Y3Ag (space group P6_3/mmc), (10-10)-oriented surface by ML-DFT (r2SCAN) => E_vac − EF 3.26 eV
CoMoF6 (space group P-1) by ML-PBEsol+U => ion-clamped dielectric constant 2.79
NiYbFeO4 (space group Imma) by ML-r2SCAN+U => effective mass of holes 2.02 m0
MoSSe monolayer (Se side down)/Ni(100) by ML-r2SCAN+rVV10 => unrelaxed interfacial cleavage energy 1.45 J/m^2
melt-quenched amorphous Sb34Se39S27 by ML-r2SCAN+D3 (remark: a learned potential made the glass) => energy of formation (E_form) -0.15 eV per atom
Y3AgIn3Sb2 (space group P-62m) by ML-DFT (r2SCAN) => predicted VBM–CBM gap 0.00 eV
nickel containing dissolved calcium at 800 kelvin by ML-DFT (r2SCAN) => ΔG_seg (bulk → GB) -1.59 eV
NaBa3TaO6 (space group R-3c) by ML-DFT (r2SCAN) (remark: without LO-TO splitting) => ω_max(Γ) 676 cm-1
RbCd13 (space group Fm-3c), Cd vacancy (V_Cd) diffusion, path: the easiest by ML-r2SCAN on a learned potential's paths => diffusion barrier 0.43 eV
melt-quenched amorphous 65.1Al2O3·23.6B2O3·11.3GeO2 by ML-r2SCAN+rVV10 (remark: a learned potential made the glass) => mass density 3.04 g/cc
melt-quenched amorphous 50MgO·40TiO2·10SiO2 by ML-hybrid DFT (HSE06) (remark: a learned potential made the glass) => predicted bandgap energy with band tails included 4.36 eV
La0.5Bi0.5Al0.25Sc0.75O3/Ba0.5Sr0.5TiO3 heterojunction, (001) orientation, at the in-plane lattice constant of CaZr0.5Ge0.5O3 by an ML model of a dielectric-dependent hybrid+SOC (remark: this method failed a lab check) => ΔEv (La0.5Bi0.5Al0.25Sc0.75O3 relative to Ba0.5Sr0.5TiO3) 0.76 eV
TaCoNi2 (space group Amm2), neutral Ni vacancy (V_Ni), Ni-rich chemical potentials by ML-DFT (r2SCAN) => E_f 1.91 eV
CoZn2Al4 (space group Cmcm), (010)-oriented surface by ML-DFT (r2SCAN) => E_vac − EF 4.36 eV
melt-quenched amorphous Zr90Ag5Te5 by ML-r2SCAN+rVV10 (remark: a learned potential made the glass) => formation energy relative to the pure elements 0.00 eV per atom
LaBMo2Se5S3 (space group Pnma) by ML-DFT (r2SCAN) => effective mass of holes 2.33 m0
Zn2GaNbN4 (space group Pmn2_1), Li-for-Zn substitution (Li_Zn) by ML-hybrid DFT (HSE06) (remark: further charges may be stable) => acceptor level (0/1-) above Ev 0.22 eV
InAs/In0.375Al0.625As0.25Sb0.75 heterojunction, (001) orientation, at the in-plane lattice constant of In0.75Al0.25As by ML-HSE06+SOC (remark: this method failed a lab check) => ΔEc (In0.375Al0.625As0.25Sb0.75 relative to InAs) 1.24 eV
PdCoO2(01−12) (delafossite type) covered by K(110) by ML-r2SCAN+rVV10 (remark: this method failed a lab check) => W_sep 1.48 J/m^2
InSe monolayer/Os(10-10) by ML-r2SCAN+rVV10 with HSE06 band edges (remark: this method failed a lab check) => electron barrier height 1.02 eV
Y2InCo3F15 (space group P-1) by ML-r2SCAN+U => K0 60 GPa
SrZn2O3 (space group Cmc2_1) by ML-G0W0 with spin-orbit coupling => predicted VBM–CBM gap 3.80 eV
TaOsTe4 homobilayer by ML-r2SCAN+rVV10 (remark: this method failed a lab check) => work of separation W_sep 0.364 J/m^2
melt-quenched amorphous Ti0.37Ga0.37Al0.26O1.354N0.22 by an ML model of a learned potential => mass density 4.07 g/cc